{"compound": "rhombohedral BaTiO3(11-20) grown on YNiBi(110), lattice match 2", "method": "ML-r2SCAN+rVV10 with HSE06 band edges", "valence band offset (BaTiO3 relative to YNiBi) [eV]": -3.70}
{"compound": "CaO(100) grown on SrSiO3(11-1)", "method": "ML-r2SCAN+rVV10 with HSE06 band edges", "valence band offset (CaO relative to SrSiO3) [eV]": 2.13}
{"compound": "Li3Sb(110) grown on Na2HgO2(110)", "method": "ML-r2SCAN+rVV10 with HSE06 band edges", "valence band offset (Li3Sb relative to Na2HgO2) [eV]": 2.93}
{"compound": "Pnma SnSe(100) on C2/c LuNbO4(010)", "method": "ML-r2SCAN+rVV10 with HSE06 band edges", "valence band offset (SnSe relative to LuNbO4) [eV]": 3.74}
{"compound": "cubic LaAlO3(100) grown on WSe2(0001)", "method": "ML-r2SCAN+rVV10 with HSE06 band edges", "valence band offset (LaAlO3 relative to WSe2) [eV]": -1.25}
{"compound": "Ar(110) grown on Ba2CaWO6(001)", "method": "ML-r2SCAN+rVV10 with HSE06 band edges", "valence band offset (Ar relative to Ba2CaWO6) [eV]": -5.04}
{"compound": "K3OI(100) grown on GeSb2Te4(0001)", "method": "ML-r2SCAN+rVV10 with HSE06 band edges", "valence band offset (K3OI relative to GeSb2Te4) [eV]": -0.64}
{"compound": "Cu2ZnGeSe4(001) grown on HgCdTe2(100) [zincblende (110)], lattice match 3", "method": "ML-r2SCAN+rVV10 with HSE06 band edges", "valence band offset (Cu2ZnGeSe4 relative to HgCdTe2) [eV]": 0.25}
{"compound": "ferroelectric orthorhombic HfO2(210) grown on Ba3V2O8(0001)", "method": "ML-r2SCAN+rVV10 with HSE06 band edges", "valence band offset (HfO2 relative to Ba3V2O8) [eV]": 0.76}
{"compound": "Sr3GeO(010) grown on CuScO2(10-10)", "method": "ML-r2SCAN+rVV10 with HSE06 band edges", "valence band offset (Sr3GeO relative to CuScO2) [eV]": 2.73}
{"compound": "trigonal GeO2(10-10) grown on MgPSe3(0001)", "method": "ML-r2SCAN+rVV10 with HSE06 band edges", "valence band offset (GeO2 relative to MgPSe3) [eV]": -3.01}
{"compound": "LuVO4(100) grown on Ge2As2Te5(0001)", "method": "ML-r2SCAN+rVV10 with HSE06 band edges", "valence band offset (LuVO4 relative to Ge2As2Te5) [eV]": -3.78}
{"compound": "Si2N2O(010) grown on B4C(010)", "method": "ML-r2SCAN+rVV10 with HSE06 band edges", "valence band offset (Si2N2O relative to B4C) [eV]": -1.54}
{"compound": "LiBr(100) grown on AgIn5Se8(001)", "method": "ML-r2SCAN+rVV10 with HSE06 band edges", "valence band offset (LiBr relative to AgIn5Se8) [eV]": -1.12}
{"compound": "PtF4(110) grown on NaMgAs(001)", "method": "ML-r2SCAN+rVV10 with HSE06 band edges", "valence band offset (PtF4 relative to NaMgAs) [eV]": -1.64}
{"compound": "LiBr(100) grown on PbS(100)", "method": "ML-r2SCAN+rVV10 with HSE06 band edges", "valence band offset (LiBr relative to PbS) [eV]": -2.36}